According to ML-r2SCAN, the Al–Hf exchange defect in hafnium aluminum carbide Hf₆AlC₄ (Cmcm) (charge: 0) has an energy to exchange two nearby atoms of 3.7 eV.
At the ML-r²SCANh level, Ba₂(O₂)₂·H₂O (Fmm2) shows a formation energy of -1.8 eV/atom.
At the ML-r²SCAN+rVV10 level, the (170) surface plane of YAsSe (Cmcm) shows a work function of 4.7 eV.
According to ML-r2SCAN, glassy Si₂₂.₇Y₁₃.₅La₃.₆O₃₈.₅N₂₁.₇ (remark: a learned potential made the glass) has a predicted gap with tail states of 3.4 eV.
At the ML-r2SCAN level, the (110) surface plane of yttrium iron cobalt boride Y₂Fe₂₀CoB₆ (F4̄3m) shows a work function of 3.9 eV.
According to an ML model of a learned potential, glassy Sr-Si-Ta-O (cation ratio Sr:Si:Ta = 44:38:18) has a density of 4.5 g/cm³.
At the ML-r²SCAN+rVV10 level, 1L-BiOCl on a VTe₂ electrode shows a unrelaxed work of separation of 0.2 J/m².
At the ML-r2SCAN level, amorphous SiO2/HfO2 with an oxide layer of 75% Tc and 25% Ho (remark: a learned potential made the glass; this method failed a lab check; the HfO2 is largely crystalline) shows a threshold shift of -0.23 V.
According to ML-r2SCAN, Rb₂Al₂Sb₂O₇ (P3̄m1) (at 300 K) has an isotopically pure lattice thermal conductivity of 2.6 W/(m K).
At the ML-r²SCAN+rVV10 with HSE06 band edges level, the WN(0001)/AlAs(100) contact (remark: this method failed a lab check) shows an electron barrier of 1.1 eV.
At the ML-r²SCAN+rVV10 with HSE06 band edges level, the TiAl(110)/YOF(0001) contact (remark: this method failed a lab check) shows an electron barrier of 2.0 eV.
According to ML-r2SCAN, glassy Si₁₈.₄Ta₁₃.₉O₆₀.₃N₇.₅ (remark: a learned potential made the glass) has a formation energy of -2.7 eV/atom.